Learned estimates of DFT results for real and hypothetical materials (not first-principles results):

Calculations on SrRhTiSe4 [Cm] with ML-DFT-r2SCAN yield an electron effective mass m* of 0.96 m0.

With ML-r2SCAN+rVV10, we obtain for Ba2InSbSe5 [Cmc2_1] an electron effective mass m* of 0.31 m0.

Calculations on Hf7PdO16 [P-1] with ML-DFT-r2SCAN yield an electron effective mass m* of 5.0 m0.

With ML-r2SCAN+rVV10, we obtain for Rb3CaAl12In11Se28 [Cc] an electron effective mass m* of 0.94 m0.

Calculations on CaPtS3 [Pnma] with ML-DFT-r2SCAN yield an electron effective mass m* of 0.87 m0.

Calculations on Ba6Ti3B2Mo4O24 [P-1] with ML-r2SCAN+U yield an electron effective mass m* of 1.63 m0.

Calculations on RbLi3Al3SnAs5 [P3m1] with ML-r2SCAN+rVV10 yield an electron effective mass m* of 0.36 m0.

With ML-r2SCAN+rVV10, we obtain for C12H36Br2P4Tc [I-42m] an electron effective mass m* of 17.1 m0.

With ML-DFT-r2SCAN, we obtain for CsH2 [C2/m] an electron effective mass m* of 0.82 m0.

Calculations on C4H10N4S2 [P2_1/c] with ML-r2SCAN+rVV10 yield an electron effective mass m* of 3.3 m0.

Calculations on Li2MgMnF6 [P2_1/c] with ML-r2SCAN+U yield an electron effective mass m* of 0.61 m0.

With ML-r2SCAN+rVV10, we obtain for PaHSe2 [R3m] an electron effective mass m* of 5.7 m0.

With ML-r2SCAN+U, we obtain for SrRaCuWO6 [Pc] an electron effective mass m* of 6.5 m0.

With ML-r2SCAN+rVV10, we obtain for C8H16N2O8S2 [P-1] an electron effective mass m* of 5.5 m0.

With ML-DFT-r2SCAN, we obtain for InF3 (indium fluoride) [Cmcm] an electron effective mass m* of 0.54 m0.

Calculations on Rb7Na5CuAg3S8 [I4/mmm] with ML-r2SCAN+rVV10 yield an electron effective mass m* of 0.52 m0.

Calculations on LuSc(BO3)2 [R-3] with ML-DFT-r2SCAN yield an electron effective mass m* of 2.04 m0.

With ML-r2SCAN+rVV10, we obtain for PtOF2 [Pbcn] an electron effective mass m* of 1.79 m0.

Calculations on SrCo2(AsO4)2 [P-1] with ML-r2SCAN+U yield an electron effective mass m* of 0.48 m0.

Calculations on C15H22O3 [P1] with ML-r2SCAN+rVV10 yield an electron effective mass m* of 7.7 m0.

Calculations on Ge10H22N4S2 [P2_1/c] with ML-r2SCAN+rVV10 yield an electron effective mass m* of 0.96 m0.

With ML-r2SCAN+rVV10, we obtain for LiAgI2 [P2/m] an electron effective mass m* of 0.30 m0.

With ML-r2SCAN+rVV10, we obtain for GaAlSb2 [I-42d] an electron effective mass m* of 0.229 m0.

With ML-DFT-r2SCAN, we obtain for Sr2Cu8Fe6O15 [C2] an electron effective mass m* of 13.0 m0.

With ML-r2SCAN+rVV10, we obtain for Na2K5O2Br3 [I4/mmm] an electron effective mass m* of 0.41 m0.

With ML-r2SCAN+rVV10, we obtain for Fe2PdS4 [P2_1/c] an electron effective mass m* of 2.8 m0.

Calculations on KTl2Co2H18RhPb3 [P-1] with ML-DFT-r2SCAN yield an electron effective mass m* of 0.91 m0.

Calculations on NaLi2LuAs2P12 [P-4] with ML-r2SCAN+rVV10 yield an electron effective mass m* of 0.75 m0.

Calculations on C9H7FO2 [P2_1/c] with ML-r2SCAN+rVV10 yield an electron effective mass m* of 5.9 m0.

Calculations on Lu7Sb23Se45 [P2_1/c] with ML-r2SCAN+rVV10 yield an electron effective mass m* of 0.46 m0.

Calculations on K3NaMnCl6 [R-3c] with ML-r2SCAN+U+rVV10 yield an electron effective mass m* of 10.0 m0.

With ML-r2SCAN+U, we obtain for VF2 (vanadium(II) fluoride) [Pmmn] an electron effective mass m* of 0.67 m0.